# Properties predicted by machine learning

[ML-HSE] Mg4O3S (space group Pmn21), S vacancy (remark: further charges may be stable): charge-state transition level (0/1−) referenced to the VBM = 4.9 eV
[ML-HSE] BeTiGeO5 (space group Pnma, orthorhombic), Li_Be center (remark: further charges may be stable): charge-state transition level (0/1−) referenced to the VBM = 0.9 eV
[ML-DD-RSH-CAM] ZnCu2Se2 (space group Pnma, orthorhombic), Cu_i center (remark: further charges may be stable): charge-state transition level (0/1−) referenced to the VBM = 1.7 eV
[ML-HSE] Ta4Co5Sb5 (space group I-4, tetragonal), C_Sb center (remark: further charges may be stable): charge-state transition level (0/1−) referenced to the VBM = 1.0 eV
[ML-HSE] RbAgSe4 (space group P212121, orthorhombic), vanadium-for-Se substitution (remark: further charges may be stable): charge-state transition level (0/1−) referenced to the VBM = 1.4 eV
[ML-r2SCAN with HSE06 band edges] Ba2LaAg5S6 (space group C2/m, monoclinic), Ag_S center (remark: further charges may be stable): charge-state transition level (0/1−) referenced to the VBM = 1.7 eV
[ML-HSE] BeCdSn2As4 (space group I-4, tetragonal), V_As center (remark: further charges may be stable): charge-state transition level (0/1−) referenced to the VBM = 0.4 eV
[ML-HSE] Ca2PtSnO6 (space group P21/c), V on Ca's site (remark: further charges may be stable): charge-state transition level (0/1−) referenced to the VBM = 2.7 eV